Surrogate-model predictions

surrogate HSE06 predicts that an interstitial N atom adjacent to an interstitial Be atom in o-HfO2 (Pca21) has a binding energy (positive if they attract) (Be_i(+2) + N_i(+1) → Be_i–N_i(+3)) of 0.02 eV.
ML-predicted r2SCAN gives Mn interstitial with charge +1 in monoclinic ZrO2 a kinetic barrier to long-range diffusion of 2.9 eV.
ML-predicted HSE06 predicts that Al on the Si sublattice and a single Ru atom replacing Si side by side in 4H-SiC (P63mc) has a neutral complex dissociation energy of 2.04 eV.
ML-HSE06 predicts that Sc substituting for Si paired with the F_i defect at nearest-neighbour distance in α-quartz SiO2 has a defect-pair binding energy for Sc_Si(-1) + F_i(0) → Sc_Si–F_i(-1) of 0.96 eV.